These calculated values have been blurred a little, so none is exact

## ZrSiO4 (I41/amd), C migration by the vacancy mechanism, zircon-type, on O's site, paired with a vacancy of O, charge 0
approximate DFT-r2SCAN results
remark: In r2SCAN a form with the empty site further from the guest, or the host further rearranged, lies up to 0.8 eV below the lowest compact form
migration energy along [1 0 0]: 2.28 eV

## ZnTe, interstitial Ga diffusion, q=+1
approximate DFT-r2SCAN results
migration barrier in all three dimensions: 0.67 eV

## CdTe, interstitial Mo diffusion, q=+1, unpaired electrons: 5
approximate DFT-HSE06 results
migration barrier in all three dimensions: 0.1 eV

## rocksalt ZrN, vacancy-mediated vanadium diffusion on the Zr sublattice
approximate DFT-r2SCAN results
remark: The lowest form has the vacancy as far from the guest as the definition allows, so they may repel, and be kept together only by the definition
migration barrier in all three dimensions: 4.02 eV